# Predictions of a model fitted to DFT for known or invented materials (not simulated directly)

Be2ThB2O7 (Pmn21)
functional: ML-r2SCAN+rVV10
predicted band gap: 5.20 eV

C10H12ClBrO3 (P21)
functional: ML-r2SCAN+rVV10
hole mass: 9.5 m_e

HgGeS2 (R3m)
functional: ML-r2SCAN+rVV10
hole mass: 0.66 m_e

amorphous SiO2/HfO2 gate stack with 50% Al–50% Li oxide dipole layer
functional: ML-DFT-r2SCAN
remark: a learned potential made the glass; this method failed a lab check; the HfO2 is largely crystalline
threshold shift: -0.511 V

ScMn2Au15Sn2 (011) surface (C2/m)
functional: ML-DFT-r2SCAN
work function: 4.74 eV

Li2Ca5Mn2ZnO10 (P1)
functional: ML-r2SCAN+U
shear modulus: 66 GPa

Cs4Ga2S5 (Cm)
functional: ML-r2SCAN+rVV10
hole mass: 8.2 m_e

Fm-3m TaC(100) on P-3m1 CaCd2Sb2(0001)
functional: ML-r2SCAN+rVV10
remark: this method failed a lab check
work of separation: 0.89 J/m²

Re2AgBr2O4F11 (P-421m)
functional: ML-r2SCAN+rVV10
bulk modulus: 19.3 GPa

ZrO2 with a crystalline AgCd metal gate
functional: ML-DFT-r2SCAN
remark: a learned potential made the glass
unrelaxed work of separation: 0.47 J/m²

In0.1875Al0.8125As/Al on GaP(110)
functional: ML-HSE06 + spin-orbit coupling
remark: this method failed a lab check
hole barrier from the first layer into the second: 0.29 eV

SrZn2O3 (Immm), interstitial hydrogen
functional: an ML model of the study of a defect (r2SCAN, against HSE06's band edges)
remark: further charges may be stable
defect's formation energy in mid-gap, under the growth that favours it: 0.66 eV

MoRhPtCu (I-4m2)
functional: ML-DFT-r2SCAN
bulk modulus: 263 GPa

ML PdS2 contacted by TiC(100)
functional: ML-r2SCAN+rVV10 with HSE06 band edges
remark: this method failed a lab check
electron barrier: 0.59 eV

ML BiOCl contacted by Au(110)
functional: ML-r2SCAN+rVV10
unrelaxed work of separation: 0.44 J/m²

U10TaFe (R3m)
functional: ML-DFT-r2SCAN
plasma frequency: 2.66 eV

Mg4CdS5 (R3m)
functional: ML-DFT-r2SCAN
predicted band gap: 2.79 eV

Al5C3N (P63/mmc), zinc on the carbon site, in the growth that favours it most
functional: ML-r2SCAN with HSE06 band edges
remark: further charges may be stable
formation energy with Fermi level in mid gap: 3.39 eV

NaBPoS (012) surface (I212121), from the bulk band edges
functional: ML-DFT-HSE06
ionization potential: 4.93 eV

Th4Zr2Te7Se2 (P4/mmm), neutral selenium monovacancy, Se-rich
functional: ML-DFT-r2SCAN
formation energy: 3.96 eV

K(110) on top of anatase-type TiO2(001)
functional: ML-r2SCAN+rVV10 with HSE06 band edges
electron barrier: -0.07 eV

BaMgLa2O2F6 (R3m)
functional: ML-r2SCAN, quasi-harmonic to first order
mean linear thermal expansion at 300 K by r2SCAN: 17.0 10⁻⁶/K

amorphous 46.7SiO2–19.8Al2O3–20.4MgO–13.2TiO2 (mol%)
functional: ML-DFT-r2SCAN
remark: a learned potential made the glass
formation energy: -3.01 eV/atom

Nb (niobium metal) (Im-3m), dilute Te impurity
functional: ML-DFT-r2SCAN
heat of solution from its element: -0.65 eV